non-crystalline Al$_{0.85}$Hf$_{0.15}$O$_{0.91}$N$_{0.45}$
functional: ML-r2SCAN meta-GGA
remark: a learned potential made the glass
total dielectric constant (electronic + ionic): 11.1